Estimates, from a fitted model

Columns: ML-estimated band gap [eV]; ML-estimated mean atomic volume [Å^3]
Li2BaSiSe4 (I-42m) = 3.23 24.8
SrCdGe0.75Si0.25S4 = 3.26 24.0
Eu3Hg2As6S14 = 1.83 23.8
LaSbS0.04Se1.96O = 0.98 23.8
Fe0.97Yb0.03Cl3 = 2.26 23.6
SrSnO0.9S2.1 = 2.23 20.8
Ag3SI0.38Br0.62 = 1.03 22.6
Ti2AgBO6 (R3c) = 2.83 10.79